All results below come from a machine-learned surrogate that estimates what the named method would give; none is a calculation or measurement. Some random noise has been added.

For a complex of a sulfur interstitial defect and a scandium interstitial defect in 4H-SiC, ML-predicted HSE06 gives the binding energy of the complex (> 0 is attractive) for neutral defects as 3.5 eV.
Evaluating the binding energy (positive if they attract) (between neutral defects) for As on O's site next to Si on O's site in alpha-quartz GeO2 (P3121) with ML-predicted HSE06 gives 0.66 eV.
Within ML-predicted HSE06, the pair binding energy (isolated defects minus complex) for neutral pair from neutral constituents for arsenic substituting for oxygen complexed with interstitial copper in alpha-Al₂O₃ comes to 5.1 eV.
The ML-predicted HSE06 prediction for the binding energy (positive if they attract) (between neutral defects) of a defect pair of a H substitutional on O and a Hf substitutional on In in bixbyite In2O3 is 0.2 eV.
This section concerns a S–Al defect pair (S_P–Alᵢ) in ZB indium phosphide, whose binding energy (positive if they attract) (between neutral defects) in ML-predicted HSE06 is about 0.2 eV.
This section concerns W on B's site next to Y on B's site in cubic BAs (F-43m), whose pair binding energy (energy released on pairing) for neutral pair from neutral constituents in ML-predicted HSE06 is 1.3 eV.
If ML-predicted HSE06 is used for interstitial Co next to interstitial Mn in β-Ga2O3 (C2/m), the resulting association energy (positive if bound) for neutral defects is about 1.4 eV.
The ML-predicted HSE06 result for the Eb for neutral pair from neutral constituents (> 0 is attractive) of the complex formed by the nitrogen interstitial and a substitutional yttrium impurity at the lanthanum site in hexagonal La2O3 (P-3m1) is 1.0 eV.
Modelling the N–Bi complex (NO–BiHf) in monoclinic hafnium oxide (P2$_1$/c) with ML-predicted HSE06, one finds that the binding energy (neutral pair from neutral constituents, positive if bound) is about 3.5 eV.
ML-predicted HSE06 predicts the association energy for neutral pair from neutral constituents (positive means attraction) for Ag on Cu's site next to interstitial O in Cu2O (Pn-3m) to be -0.07 eV.
In this work, the pairing energy (energy released on pairing) for neutral defects for a defect pair of Al substituting for Ga and Te substituting for As (AlGa–TeAs) in zinc-blende gallium monoarsenide (No. 216) at the ML-predicted HSE06 level is 0.3 eV.
According to ML-predicted HSE06, the binding energy (positive if they attract) (between neutral defects) for the Li-Cu pair (Li_i–Cu_i) in cassiterite (tin(IV) oxide) equals 0.5 eV.
For H on Te's site next to Sb on Te's site in zinc-blende CdTe (F-43m), the binding energy (positive if they attract) (between neutral defects) expected from ML-predicted HSE06 is 0.9 eV.
Applied to a Sr–vacancy defect pair (Sr$_{Mo}$–Vac$_{Mo}$) in 2H-molybdenum disulphide, ML-predicted HSE06 gives the association energy for neutral defects (> 0 is attractive) as 1.2 eV.
The ML-predicted HSE06 binding energy (positive if they attract) (between neutral defects) for the As-Co pair (As_Sc–Co_i) in cubic Sc2O3 (#206) is 2.4 eV.
